These calculated values have been blurred a little, so none is exact

orthorhombic HfO2 (Pca21, no. 29), Zr–vacancy defect pair (Zr_{Hf}–V_{O})
functional: approximate HSE06 hybrid DFT
(2−/−) thermodynamic transition level above the valence band edge: 5.63 eV

wurtzite GaN (P63mc, no. 186), S–vacancy defect pair (S_{N}–V_{Ga})
functional: approximate HSE06 hybrid DFT
remark: S_N–v_Ga can rearrange into a lower defect
binding energy E_b (S_{N}• + V_{Ga}× -> (S_{N}–V_{Ga})•, energy cost of separating the pair): 2.35 eV

cubic Si (Fd-3m, no. 227), vacancy-mediated Al diffusion on the Si sublattice, diamond-cubic, -1 charge state
functional: approximate r2SCAN meta-GGA
remark: In r2SCAN, at the lowest form, the triplet lies only +0.06 eV from the closed shell before it relaxes, and it has a path only in the smaller cell
3D migration barrier: 1.57 eV

rhombohedral Al2O3 (R-3c, no. 167), S_{i} diffusion, corundum, +2 charge state
functional: approximate r2SCAN meta-GGA
3D migration barrier: 2.12 eV

monoclinic ZrO2 (P21/c, no. 14), N–Y defect pair (N_{O}–Y_{Zr})
functional: approximate HSE06 hybrid DFT
(3+/4+) thermodynamic transition level above the valence band edge: 0.74 eV

monoclinic ordered Hf0.5Zr0.5O2 (Pc, no. 7), Al–W defect pair (Al_{Zr}–W_{Hf}), chemically ordered alloy
functional: approximate HSE06 hybrid DFT
(+/2+) thermodynamic transition level above the valence band edge: 0.38 eV

4H-SiC, Ti–vacancy defect pair (Ti_{Si}–V_{Si})
functional: approximate HSE06 hybrid DFT
remark: Ti_Si–v_Si(-4) may not be converged; Ti_Si–v_Si can rearrange into a lower defect
(4−/3−) thermodynamic transition level above the valence band edge: 3.26 eV